Task: estimate the ML-DFT-r2SCAN result for NbMoFe intermetallic in Amm2.
Answer: plasma frequency 2.06 eV

Q: What does ML-DFT-r2SCAN give for yttrium platinum antimonide (YPt4Sb2) in P42/mnm?
A: The plasma frequency is 3.50 eV.

Task: estimate the ML-DFT-r2SCAN result for La2Rh2Ag in Immm.
Answer: plasma frequency 3.58 eV

Q: What does ML-DFT-r2SCAN give for MnAu12Al6 intermetallic in R-3?
A: The plasma frequency is 4.79 eV.

Q: What does ML-DFT-r2SCAN give for HfNbZn2 in P4/mmm?
A: The plasma frequency is 4.57 eV.

Q: What does ML-r2SCAN+rVV10 give for potassium cerium plutonium selenide (K2Ce2PuSe6) in C2/m?
A: The plasma frequency is 0.27 eV.

Q: What does ML-DFT-r2SCAN give for Ta7B7HPtAu17 in Cm?
A: The plasma frequency is 3.20 eV.

Q: What does ML-DFT-r2SCAN give for FeMg intermetallic in P63/mmc?
A: The plasma frequency is 4.73 eV.

Task: estimate the ML model of the bands' velocities (r2SCAN, with PBEsol's spin-orbit correction) result for Ca6Zn23 intermetallic in Fm-3m.
Answer: plasma energy in r2SCAN 3.48 eV

Task: estimate the ML-DFT-r2SCAN result for Ca3Ni2Pd7 intermetallic in R-3m.
Answer: plasma frequency 2.97 eV

Task: estimate the ML-DFT-r2SCAN result for LaYNiPt intermetallic in Amm2.
Answer: plasma frequency 4.23 eV

Task: estimate the ML-DFT-r2SCAN result for Zr8P4Se3S in R-3m.
Answer: plasma frequency 3.46 eV